Output of a DFT surrogate for possibly hypothetical materials

When amorphous SiO2/HfO2 with an oxide layer of 50% Ca and 50% Nd is calculated with ML-r2SCAN (remark: a learned potential made the glass; this method failed a lab check; the HfO2 is largely crystalline), the threshold voltage shift ΔVth is -0.76 V.
We ran ML-r2SCAN on the a-SiO2/a-HfO2 interface with Zr–Tb oxide interlayer (cation ratio 75:25) (remark: a learned potential made the glass; this method failed a lab check; the HfO2 is largely crystalline) and found that its threshold voltage shift ΔVth is -0.16 V.
When the a-SiO2/a-HfO2 interface with Gd–Bi oxide interlayer (cation ratio 75:25) is calculated with ML-r2SCAN (remark: a learned potential made the glass; this method failed a lab check; the HfO2 is largely crystalline), the threshold voltage shift ΔVth is -0.57 V.
We ran ML-r2SCAN on amorphous SiO2/HfO2 with an oxide layer of 75% Ti and 25% Al (remark: a learned potential made the glass; this method failed a lab check; the HfO2 is largely crystalline) and found that its threshold voltage shift ΔVth is 0.01 V.
We ran ML-r2SCAN on amorphous SiO2/HfO2 with an oxide layer of 75% Ba and 25% Mo (remark: a learned potential made the glass; this method failed a lab check; the HfO2 is largely crystalline) and found that its threshold voltage shift ΔVth is -1.15 V.
When (Be,W)Ox-inserted amorphous SiO2/HfO2 at a cation dose of 3.6×10¹⁴ cm⁻² (50% Be, 50% W) is calculated with ML-r2SCAN (remark: a learned potential made the glass; this method failed a lab check; the HfO2 is largely crystalline), the threshold voltage shift ΔVth is 0.01 V.
We ran ML-r2SCAN on the a-SiO2/a-HfO2 interface with Lu–Tl oxide interlayer (cation ratio 50:50) (remark: a learned potential made the glass; this method failed a lab check; the HfO2 is largely crystalline) and found that its threshold voltage shift ΔVth is -0.74 V.
We ran ML-r2SCAN on the a-SiO2/a-HfO2 interface with Lu–La oxide interlayer (cation ratio 75:25) (remark: a learned potential made the glass; this method failed a lab check; the HfO2 is largely crystalline) and found that its threshold voltage shift ΔVth is -0.35 V.
When the a-SiO2/a-HfO2 interface with Cs–Nb oxide interlayer (cation ratio 75:25) is calculated with ML-r2SCAN (remark: a learned potential made the glass; this method failed a lab check; the HfO2 is largely crystalline), the threshold voltage shift ΔVth is -1.73 V.
When the a-SiO2/a-HfO2 interface with Ba–Ga oxide interlayer (cation ratio 50:50) is calculated with ML-r2SCAN (remark: a learned potential made the glass; this method failed a lab check; the HfO2 is largely crystalline), the threshold voltage shift ΔVth is -0.75 V.
We ran ML-r2SCAN on the a-SiO2/niobium oxide/a-HfO2 heterostructure with an interlayer cation sheet density of 3.6×10¹⁴ cm⁻² (remark: a learned potential made the glass; this method failed a lab check; the HfO2 is largely crystalline) and found that its threshold voltage shift ΔVth is -0.24 V.
We ran ML-r2SCAN on the a-SiO2/a-HfO2 interface with In–Nd oxide interlayer (cation ratio 50:50) (remark: a learned potential made the glass; this method failed a lab check; the HfO2 is largely crystalline) and found that its threshold voltage shift ΔVth is -0.38 V.
We ran ML-r2SCAN on the a-SiO2/a-HfO2 interface with Pr–Ho oxide interlayer (cation ratio 75:25) (remark: a learned potential made the glass; this method failed a lab check; the HfO2 is largely crystalline) and found that its threshold voltage shift ΔVth is -0.55 V.
We ran ML-r2SCAN on the a-SiO2/a-HfO2 interface with Ce–Be oxide interlayer (cation ratio 75:25) (remark: a learned potential made the glass; this method failed a lab check; the HfO2 is largely crystalline) and found that its threshold voltage shift ΔVth is -0.42 V.
When the a-SiO2/a-HfO2 interface with Al–Lu oxide interlayer (cation ratio 50:50) is calculated with ML-r2SCAN (remark: a learned potential made the glass; this method failed a lab check; the HfO2 is largely crystalline), the threshold voltage shift ΔVth is -0.09 V.
When the a-SiO2/a-HfO2 interface with B–Ca oxide interlayer (cation ratio 75:25) is calculated with ML-r2SCAN (remark: a learned potential made the glass; this method failed a lab check; the HfO2 is largely crystalline), the threshold voltage shift ΔVth is -0.46 V.
When amorphous SiO2/HfO2 with an oxide layer of 50% Gd and 50% Sr is calculated with ML-r2SCAN (remark: a learned potential made the glass; this method failed a lab check; the HfO2 is largely crystalline), the threshold voltage shift ΔVth is -0.86 V.
We ran ML-r2SCAN on the a-SiO2/boron oxide/a-HfO2 heterostructure with an interlayer cation sheet density of 3.6×10¹⁴ cm⁻² (remark: a learned potential made the glass; this method failed a lab check; the HfO2 is largely crystalline) and found that its threshold voltage shift ΔVth is -0.14 V.
We ran ML-r2SCAN on the a-SiO2/a-HfO2 interface with Pr–Y oxide interlayer (cation ratio 75:25) (remark: a learned potential made the glass; this method failed a lab check; the HfO2 is largely crystalline) and found that its threshold voltage shift ΔVth is -0.57 V.
We ran ML-r2SCAN on SiO2/HfO2 (amorphous, dipole layer: Sn oxide) (remark: a learned potential made the glass; this method failed a lab check; the HfO2 is largely crystalline) and found that its threshold voltage shift ΔVth is -0.02 V.
When amorphous SiO2/HfO2 with an oxide layer of 75% La and 25% Ac is calculated with ML-r2SCAN (remark: a learned potential made the glass; this method failed a lab check; the HfO2 is largely crystalline), the threshold voltage shift ΔVth is -0.64 V.
We ran ML-r2SCAN on the a-SiO2/a-HfO2 interface with Sn–Dy oxide interlayer (cation ratio 75:25) (remark: a learned potential made the glass; this method failed a lab check; the HfO2 is largely crystalline) and found that its threshold voltage shift ΔVth is -0.10 V.
We ran ML-r2SCAN on the a-SiO2/a-HfO2 interface with W–Ti oxide interlayer (cation ratio 75:25) (remark: a learned potential made the glass; this method failed a lab check; the HfO2 is largely crystalline) and found that its threshold voltage shift ΔVth is -0.19 V.
We ran ML-r2SCAN on the a-SiO2/a-HfO2 interface with Pa–Ba oxide interlayer (cation ratio 75:25) (remark: a learned potential made the glass; this method failed a lab check; the HfO2 is largely crystalline) and found that its threshold voltage shift ΔVth is -0.46 V.